ML estimates for possibly hypothetical materials.

Sc2MgS3 (P-3m1) by ML-r2SCAN → interband imaginary permittivity ε″ at 0.75 eV 7.4
Rh4InAl12 (I4mm) by ML-r2SCAN+rVV10 → interband imaginary permittivity ε″ at 0.75 eV 43.6
Bi2GaPdBa (P2_1/m) by ML-r2SCAN+rVV10 → interband imaginary permittivity ε″ at 0.75 eV 38.9
La3Pd7Sb4 (P21) by ML-r2SCAN → interband imaginary permittivity ε″ at 0.75 eV 31.5